These calculated values have been blurred a little, so none is exact.

As for Fe on Ga's site next to S on O's site in β-Ga2O3 (C2/m), the pairing energy (isolated defects minus complex) for neutral pair from neutral constituents with approximate DFT-HSE06 comes out at 0.37 eV.
Going by approximate DFT-HSE06, the pairing energy (isolated defects minus complex) for neutral pair from neutral constituents for Sc on Hf's site next to interstitial H in HfZrO4 (Pc, an ordered alloy) should be about 4.99 eV.
For the vacancy-C pair (V_Si–C_Si) in β-carborundum (remark: C_Si–v_Si can rearrange into a lower defect; v_Si can rearrange into a lower defect), the pairing energy (isolated defects minus complex) for neutral pair from neutral constituents at the approximate DFT-HSE06 level of theory is about -0.29 eV.
The pairing energy (isolated defects minus complex) for neutral pair from neutral constituents for the H-Ti pair (H_i–Ti_Hf) in hafnon (hafnium(IV) silicate), according to approximate DFT-HSE06, is 2.43 eV.
The approximate DFT-HSE06 data give the pairing energy (isolated defects minus complex) for neutral pair from neutral constituents for the N-F pair (N_O–F_O) in c-diindium trioxide as 1.34 eV.
Within the approximate DFT-HSE06 approximation, the pairing energy (isolated defects minus complex) for neutral pair from neutral constituents for a vacancy of O next to a vacancy of Zn in InGaZnO4 (P2/m, an ordered alloy) (remark: the host may rearrange around v_Zn(0)) takes the value about 4.61 eV.
Method: approximate DFT-HSE06; property: pairing energy (isolated defects minus complex) for neutral pair from neutral constituents; structure: the vacancy-Zr pair (V_O–Zr_Hf) in m-hafnium(IV) oxide; value: about -0.01 eV.
This section concerns the Sc-As pair (Sc_Si–As_Si) in 4H-carborundum (P6_3mc, No. 186), whose pairing energy (isolated defects minus complex) for neutral pair from neutral constituents in approximate DFT-HSE06 is about 3.0 eV.
